Compound, Space group, Method, Remark, Predicted Eg [eV]
MgBe7Ge8N16, "P1, #1", ML-DD-r2SCANH with spin-orbit coupling, -, 5.49
CuBa3Cr8Se16, P-4m2, ML-HSE06, -, 0.00
PdPt2S3, "Pmmm, #47", ML-HSEsol, -, 1.18
Ba4MgFe2SbO12, "P-6, #174", ML-HSE06, -, 1.04
BaMgW2Se3S3, P-3m1, ML-HSE06, -, 1.58
La3NI6, "Pbca, #61", ML-HSE06, -, 3.38
Ba7SrPb6Pt2O24, "R32, #155", ML-HSE06, -, 1.75
LaAcCo2O6, Pmc21, ML-HSE06, -, 2.70
Ti2Sb2Se, "Cmc2_1, #36", ML-evGW0, -, 0.23
Li2AcAlS4, "Ama2, #40", ML-HSE06, -, 3.68
MgZnSc3SbTe8, "P2_1/m, #11", ML-HSE06, -, 1.19
Ca4Am2PtPbO12, P21/c, ML-HSE06, -, 1.80
K7Tb8AgTe14S2, "R-3m, #166", ML-HSE06, 4f levels left out, 1.53
Ba2Zr3PdF20, "P1, #1", ML-HSE06, -, 4.03
C17H16HgO2S2, P21, ML-HSE06, -, 3.35
Na6Mn18Hg3Br50, P-1, ML-HSE06, -, 1.66
C11H11N5O7, "R3, #146", ML-HSE06, -, 3.68
K2PbUS4, "P2/m, #10", ML-evGW0, -, 2.09
C15H12Te4, "P2_12_12, #18", ML-HSE06, -, 2.17
Ni15O16, "C2/m, #12", ML-HSE06, -, 1.13
Rb2Cr2SnSe6, C2/m, ML-G0W0 with spin-orbit coupling, -, 2.04
Na2LiCaCl5, "Cmc2_1, #36", ML-HSE06, -, 6.63
Al4Se3, Pnnm, ML-HSE06, -, 0.69
CdAl2O4 (cadmium aluminate), "I-4, #82", ML-HSEsol, -, 4.57